Estimated by a model fitted to DFT

Compound; Theory; Remark; Ideal work of separation [J/m2]
ThN(100)/LaSeF(10-10); ML-estimated r2SCAN+rVV10; this method failed a lab check: work of separation; 0.95
Zr(0001)/SrF2(110); ML-estimated r2SCAN+rVV10; this method failed a lab check: work of separation; 0.85
V8N(100)/LaMg3(110); ML-estimated r2SCAN+rVV10; -; 2.98
TiN(100)/VH2(111); ML-estimated r2SCAN+rVV10; -; 1.59
Nb2O5(100) with a TiN(001) overlayer; ML-estimated r2SCAN+rVV10; this method failed a lab check: a work of adhesion's change between two substrates; 1.58
Mo3B2(201)/hexagonal Co(0001); ML-estimated r2SCAN+rVV10; -; 4.74
SrO(100)/K2S(111); ML-estimated r2SCAN+rVV10; -; 0.28
Pm-3m Pd3Sn(100) on Immm Nb3B4(001); ML-estimated r2SCAN+rVV10; -; 4.22